Rough figures, taken from calculations and perturbed at random

4H-SiC (P63mc), H_i defect directly beside a single C interstitial by approximate HSE06 => transition level above valence band (+1/0) 1.48 eV
o-HfO2 (Pca21), N_O substitution next to strontium substituting for hafnium by approximate HSE06 => transition level above valence band (-1/-2) 2.24 eV